{"formula": "HfAl2NiSe6", "sg": "No. 156", "xc": "ML-hybrid DFT (HSE06)", "estimated E_g [eV]": 1.30}
{"formula": "AuMo2O4", "sg": "No. 227", "case": "neutral Au vacancy defect (v_Au), in the gold-rich limit", "xc": "ML-r2SCAN+U", "defect formation enthalpy ΔH_f [eV]": 0.04}